Calculated results with some random noise added

| Compound | Symmetry | System | Theory | Remark | Result |
|---|---|---|---|---|---|
| monoclinic HfO2 | - | Mg–vacancy complex (Mg_Hf–v_O) | approximate HSE06 | the host may rearrange around Mg_Hf–v_O(+2) | binding energy (positive if they attract) (Mg_Hf(0) + v_O(+2) → Mg_Hf–v_O(+2)) 0.98 eV |
| 3C-SiC | F-43m | B on Si's site next to interstitial H | approximate HSE06 | - | binding energy (positive if they attract) (between neutral defects) 4.07 eV |
| wurtzite GaN | P63mc | Si on Ga's site next to Zn on Ga's site | approximate HSE06 | - | binding energy (positive if they attract) (Si_Ga(+1) + Zn_Ga(-1) → Si_Ga–Zn_Ga(0)) 0.76 eV |
| HfZrO4 (hafnium zirconium oxide) | No. 7 | Al–N complex (Al_Zr–N_O), modeled as an ordered alloy | approximate HSE06 | - | binding energy (positive if they attract) (Al_Zr(-1) + N_O(0) → Al_Zr–N_O(-1)) 0.2 eV |
| α-quartz SiO2 | P3221 | Mg on Si's site next to Sn on Si's site | approximate HSE06 | the host may rearrange around Mg_Si–Sn_Si(+2); the host may rearrange around Mg_Si(+1); a lower state of Mg_Si(+1) may be missing | binding energy (positive if they attract) (Mg_Si(+1) + Sn_Si(0) + h⁺ → Mg_Si–Sn_Si(+2)) 0.99 eV |